| Compound | Space group | Case | Method | Remark | Result |
|---|---|---|---|---|---|
| La3NiAl3Si2 | P2/m | - | ML-r2SCAN | - | unscreened plasma frequency 2.63 eV |
| TlGaMo2O8 | P-3m1 | Tl on Ga's site | ML-DD-RSH-CAM | further charges may be stable | (+1/0) donor level above the valence band 2.05 eV |
| (100)-oriented AlCr4GeO8 surface | P213 | - | ML-r2SCAN | - | VBM depth below vacuum 4.69 eV |
| manganese rhodium germanide MnRhGe2 | P21 | - | ML-r2SCAN | - | estimated E_g 0.00 eV |
| CoTi on amorphous ZrO2 with 4.5 O/nm² between them | - | - | ML-r2SCAN | a learned potential made the glass; this method failed a lab check | effective work function of the metal on the dielectric 3.81 eV |
| niobium(100)/ML tungsten disulfide | - | - | ML-r²SCAN+rVV10 | - | unrelaxed W_sep 2.01 J m-2 |
| Nb solute in Pt at 600 K | - | - | ML-r2SCAN | - | ΔG_seg (bulk → GB) -0.07 eV |
| intermetallic RhPd2Sn4 | R-3m | - | ML-r2SCAN | - | ΔH_f -0.41 eV/atom |